Estimates for ideal, clean interfaces

formula	functional	remark	interfacial work of separation [J m⁻²]
K(110) in contact with Ta-terminated Ta2N(0001)	ML-predicted r2SCAN+rVV10	this method has passed no lab check, and failed one on pairs that react	1.2
rhombohedral MgCN2(11-20) covered by tetragonal NbIr(101)	ML-predicted r2SCAN+rVV10	this method failed a lab check: work of separation	1.3